ML-r2SCAN+rVV10 gives the (0 1 0) Be₃HgS₁₂Zn₈ surface [#2] (from the bulk band edges) an ionization energy of 6.31 eV.

ML-DFT (r2SCAN) gives GeMg₁₆O₄₈Sn₈W₇ [#2] (T/K = 300) an isotopically pure lattice thermal conductivity of 2.67 W/(m K).

an ML model of a learned potential predicts that Se-As-Ge-S glass (27 at.% As, 18 at.% Ge and 10 at.% S, balance Se) has a density of 3.97 g/cm³.

ML-r2SCAN+rVV10 gives O-Mg glass (36 at.% Mg, balance O, ρ = 3.455 g/cm³) (remark: a learned potential made the glass) a Young's modulus of 347 GPa.

ML-DFT (r2SCAN) gives GaSr₃ [#221] a bulk modulus of 18.8 GPa.

ML-DFT (r2SCAN) gives Ru5Pd [P-62m] an energy of formation of 0.10 eV/atom.

ML-hybrid DFT (HSE06) gives BaAg6Cl12 [R-3] an estimated band gap of 0.00 eV.

ML-r2SCAN+rVV10 gives W-Te-As-S glass (22 at.% Te, 13 at.% As and 5 at.% S, balance W) (remark: a learned potential made the glass) a formation energy of 0.22 eV/atom.

ML-DFT (r2SCAN) predicts that Hf₃N [#20] has a plasma frequency of 1.97 eV.

ML-r2SCAN+rVV10 gives amorphous Hf85Pb11Si4 oxide (remark: a learned potential made the glass) a density of 9.07 g/cm³.

ML-r2SCAN+rVV10 gives FePo [#194] a bulk modulus of 62 GPa.

ML-DFT (r2SCAN) predicts that Ru₂Sc₂Zr [#65] has an energy of formation of -0.55 eV/atom.

ML-r2SCAN+rVV10 predicts that YON glass (41.7 at.% Y, 49.5 at.% O and 8.7 at.% N) (remark: a learned potential made the glass) has a density of 5.04 g/cm³.

ML-hybrid DFT (HSE06) gives Ca6TeSe5 [C2/m] an electronic permittivity of 5.11.

ML-BEEF-vdW, on RPBE's structures gives the (1 3 1) MnSc₅ surface [#12] an adsorption energy of Cl by BEEF-vdW of -3.02 eV.

ML-DFT (r2SCAN) predicts that Ba₂H₆LiRe [#1] has a mean electron mass of 1.26 m_e.

ML-DFT (r2SCAN) predicts that a neutral vacant nitrogen site (VN) in CNRe₃ [#156] (N-rich conditions) has a defect formation energy of 1.87 eV.

ML-hybrid DFT (HSE06) gives V on Sn's site in Cu6SnWSe8 [F-43m] (remark: further charges may be stable) a transition level above valence band (+1/0) of 0.07 eV.

ML-DFT (r2SCAN) predicts that the (11-22) surface of BaCdGe [P-62m] has a surface energy of 0.64 J/m2.

ML-DFT (r2SCAN) predicts that CrOSe₆Th₄ [#31] has an energy of formation of -2.06 eV/atom.

ML-r2SCAN+rVV10 with HSE06 band edges gives a KCl(100)/hexagonal MoS₂(0001) heterostructure a valence offset (film less substrate) of -1.59 eV.

an ML model of the study of adsorption in HSE06 (starting from r2SCAN+rVV10's structures) gives the (0 0 1) ClPSi₃ surface [#12] an adsorption energy of CO by HSE06 of 0.00 eV.

ML-r2SCAN with HSE06 band edges gives Te on Mo's site in MoO2(TeO3) [Cc] (in the growth that favours it most) (remark: further charges may be stable) a formation energy with Fermi level in mid gap of 1.06 eV.

ML-r2SCAN+rVV10 gives the ZrN(100)/TaS₂(0001) interface, coincidence cell 2 (remark: this method failed a lab check) a work of separation of 2.11 J/m².